Y8Mg7ZnCu2Rh4 (R-3m) was studied in ML-r2SCAN meta-GGA, where its incompressibility equals 69 GPa. Within ML-r2SCAN+rVV10 with HSE06 band edges, Fm$\bar{3}$m LiCl(100) on Pnma SrZrO$_3$(010) is found to have a band offset VBM(LiCl) − VBM(SrZrO$_3$) of -0.34 eV. monoclinic B$_6$MoO$_{15}$Sb$_2$ (Cm, #8) was studied in ML-r2SCAN, quasi-harmonic to first order, where its r2SCAN-calculated average linear thermal expansivity at T = 300 K equals 8.8 ppm/K. Within ML-r2SCAN meta-GGA, Ni2Ga3Sn (Fd-3m) is found to have a plasma energy ħω_p of 4.82 eV.